A fitted model's guesses for possibly hypothetical materials:

| compound | functional | remark | valence band step from the substrate to the film [eV] |
|---|---|---|---|
| Sr2Ge (001) deposited on Ag2HgGeSe4 (001) [I-42m] | ML-r²SCAN+rVV10 with HSE06 band edges | - | 0.60 |
| CdO (100) deposited on LaOCl (001) | ML-r²SCAN+rVV10 with HSE06 band edges | - | 2.45 |
| trigonal SiO2 (01-11) deposited on Li3P (0001), fit 2 | ML-r²SCAN+rVV10 with HSE06 band edges | - | -4.87 |
| Ta2O5 (100) deposited on CaS (100) | ML-r²SCAN+rVV10 with HSE06 band edges | - | -2.59 |
| RbN3 (100) deposited on Ag2SiO3 (001) | ML-r²SCAN+rVV10 with HSE06 band edges | - | -0.65 |
| LiF (100) deposited on PbCl2 (100) | ML-r²SCAN+rVV10 with HSE06 band edges | - | -1.39 |
| MgO (100) deposited on TlErS2 (0001) | ML-r²SCAN+rVV10 with HSE06 band edges | 4f levels left out | -2.21 |
| Cmcm La3TaO7(100) on P2/c MgWO4(010) | ML-r²SCAN+rVV10 with HSE06 band edges | - | 1.84 |
| ScN (100) deposited on cubic BN (110) | ML-r²SCAN+rVV10 with HSE06 band edges | - | 2.05 |
| MgMoN2 (10-12) deposited on monoclinic BiVO4 (110) | ML-r²SCAN+rVV10 with HSE06 band edges | - | 2.76 |
| MgAl2O4 (100) deposited on AgScSe2 (10-12) | ML-r²SCAN+rVV10 with HSE06 band edges | - | -3.66 |
| MgWO4 (010) deposited on Cu3NbSe4 (100) | ML-r²SCAN+rVV10 with HSE06 band edges | - | -2.53 |